Machine-learning estimates (not calculations):

According to ML-DFT (r2SCAN), cubic Ir6VTa [F-43m] has a C44 of 236.7 GPa.
At the ML-r²SCAN+rVV10 level, CaYSb [I4/mmm] shows a C44 of 28.1 GPa.